an ML model of a learned potential gives amorphous Se26As6Te68 a density ρ of 5.43 g/cm3.

an ML model of a learned potential gives non-crystalline Se-Sb (36 at.% Sb, balance Se) a density ρ of 5.19 g/cm3.